Predictions of a model fitted to DFT (not first-principles results):

[ML-r2SCAN] stack with a mixed oxide of gallium (50%) and gadolinium (50%) between amorphous SiO2 and amorphous HfO2 (remark: a learned potential made the glass; this method failed a lab check; the HfO2 is largely crystalline): Vt shift = -0.207 V
[ML-r2SCAN] stack with a mixed oxide of lead (75%) and aluminum (25%) between amorphous SiO2 and amorphous HfO2 (remark: a learned potential made the glass; this method failed a lab check; the HfO2 is largely crystalline): Vt shift = -0.753 V
[ML-r2SCAN] stack with a mixed oxide of calcium (75%) and cerium (25%) between amorphous SiO2 and amorphous HfO2 (remark: a learned potential made the glass; this method failed a lab check; the HfO2 is largely crystalline): Vt shift = -0.752 V
[ML-r2SCAN] a-SiO2/(Dy,Ra)Ox/a-HfO2 (interlayer with Dy:Ra = 50:50 and 3.6×10¹⁴ cations cm⁻²) (remark: a learned potential made the glass; this method failed a lab check; the HfO2 is largely crystalline): Vt shift = -0.767 V
[ML-r2SCAN] amorphous SiO2/HfO2 with an oxide layer of 50% Nb and 50% Pm (remark: a learned potential made the glass; this method failed a lab check; the HfO2 is largely crystalline): Vt shift = -0.288 V
[ML-r2SCAN] stack with a mixed oxide of dysprosium (50%) and lithium (50%) between amorphous SiO2 and amorphous HfO2 (remark: a learned potential made the glass; this method failed a lab check; the HfO2 is largely crystalline): Vt shift = -0.677 V
[ML-r2SCAN] stack with a mixed oxide of lithium (75%) and cerium (25%) between amorphous SiO2 and amorphous HfO2 (remark: a learned potential made the glass; this method failed a lab check; the HfO2 is largely crystalline): Vt shift = -0.840 V
[ML-r2SCAN] stack with a mixed oxide of tin (75%) and indium (25%) between amorphous SiO2 and amorphous HfO2 (remark: a learned potential made the glass; this method failed a lab check; the HfO2 is largely crystalline): Vt shift = -0.043 V
[ML-r2SCAN] amorphous SiO2/HfO2 with an oxide layer of 50% Ge and 50% Sc (remark: a learned potential made the glass; this method failed a lab check; the HfO2 is largely crystalline): Vt shift = -0.090 V
[ML-r2SCAN] stack with a mixed oxide of silver (50%) and neodymium (50%) between amorphous SiO2 and amorphous HfO2 (remark: a learned potential made the glass; this method failed a lab check; the HfO2 is largely crystalline): Vt shift = -0.855 V
[ML-r2SCAN] stack with a mixed oxide of samarium (75%) and strontium (25%) between amorphous SiO2 and amorphous HfO2 (remark: a learned potential made the glass; this method failed a lab check; the HfO2 is largely crystalline): Vt shift = -0.714 V
[ML-r2SCAN] stack with a mixed oxide of barium (50%) and promethium (50%) between amorphous SiO2 and amorphous HfO2 (remark: a learned potential made the glass; this method failed a lab check; the HfO2 is largely crystalline): Vt shift = -1.023 V
[ML-r2SCAN] amorphous SiO2/HfO2 with an oxide layer of 50% Gd and 50% Zr, at 3.6×10¹⁴ cations/cm² (remark: a learned potential made the glass; this method failed a lab check; the HfO2 is largely crystalline): Vt shift = -0.257 V
[ML-r2SCAN] amorphous SiO2/HfO2 gate stack with 3.6×10¹⁴ cations/cm² in its GeO_x dipole layer (remark: a learned potential made the glass; this method failed a lab check; the HfO2 is largely crystalline): Vt shift = -0.060 V
[ML-r2SCAN] amorphous SiO2/HfO2 gate stack with 10.9×10¹⁴ cations/cm² in its YO_x dipole layer (remark: a learned potential made the glass; this method failed a lab check; the HfO2 is largely crystalline): Vt shift = -0.389 V